# Output of a DFT surrogate

| compound | symmetry | system | theory | remark | result |
|---|---|---|---|---|---|
| actinium chloride (AcCl3) | P63/m, no. 176 | (10-10) surface plane, from the bulk band edges | ML-r2SCAN+rVV10 | - | ionisation energy 8.18 eV |
| boron phosphide (110) contacted by palladium | - | - | ML-r2SCAN meta-GGA | - | energy per unit interface area -0.36 J/m² |
| LaZn5 on β-Ga2O3(001) | - | - | ML-r2SCAN with HSE06 band edges | this method failed a lab check | φ_Bn 0.01 eV |
| LaY2Tl2In3Se10 | Cmc21, no. 36 | - | ML-r2SCAN+rVV10 | - | electron effective mass m* 0.61 mₑ |